SnH3O6 in P21/c; ML-DFT-r2SCAN; predicted band gap: 2.55 eV
Au4Ru2Nb8La16C3 in Fm-3m; ML-DFT-r2SCAN; plasma frequency: 1.74 eV
largely disordered Ir3La on amorphous ZrO2; ML-DFT-r2SCAN (remark: a learned potential made the glass; this method failed a lab check); effective work function: 3.97 eV
Hf in P63/mmc, dilute Cr solute; ML-DFT-r2SCAN; heat of solution from its element: 0.82 eV